Calculated results with some random noise added

compound  space group  case  theory  remark  result
cubic Sc2O3  Ia-3  vacancy of O next to a vacancy of O  approximate HSE06  -  transition level for +2/+1 relative to the VBM 3.65 eV
monoclinic HfO2  -  S substituting for O next to one F atom in place of a host O atom  approximate HSE06  F_O–S_O(+5) may not be converged; a level of F_O–S_O may be missing  transition level above valence band (+5/+3) 1.34 eV
cubic diamond (C)  -  nearest-neighbor pair of a Sn_C substitution and Mg substituting for C  approximate HSE06  -  transition level above valence band (0/-1) 5.45 eV
4H-SiC  -  N atom occupying a C site beside F at a C site  approximate HSE06  -  position of the 0/-1 level above the VBM 3.2 eV
β-Si3N4  P63/m  C on Si's site next to O on N's site  approximate HSE06  some electrons of C_Si–O_N(-3) may be the host's own  ε(-2/-3) above the valence band maximum 5.3 eV